ML estimates for possibly hypothetical materials (not simulated directly):

CoBiAs<sub>2</sub>IrPd<sub>2</sub> in Cm / ML-r²SCAN / shear modulus G: 41.0 GPa
IrMoO<sub>5</sub>(010) in Cmc2<sub>1</sub> / ML-r²SCAN+rVV10 / surface energy: 0.63 J m⁻²
Mg8ZnN6 in Fmmm, (021) surface, from the bulk band edges / ML-HSE / ionisation energy: 4.28 eV
copper(001) on top of Ca-terminated orthorhombic perovskite-structured calcium zirconate (010) / ML-r²SCAN+rVV10 with HSE06 band edges / n-SBH: 1.98 eV